interface of AlP with In$_{0.1875}$Al$_{0.375}$Ga$_{0.4375}$P (substrate: MgS(110)) by ML-HSE06 with spin–orbit coupling (remark: this method failed a lab check) → hole barrier from the first layer into the second -0.33 eV
ZnSiTeO$_6$ (space group P312), T/K = 300 by ML-r2SCAN → isotopically pure lattice thermal conductivity 9.0 W/(m K)
single-layer PdSe$_2$ in contact with Ir(100) by ML-r2SCAN+rVV10 with HSE06 band edges (remark: this method failed a lab check) → electron barrier 1.02 eV
(111) L10 TiIr surface by ML-r2SCAN → surface energy 2.12 J/m2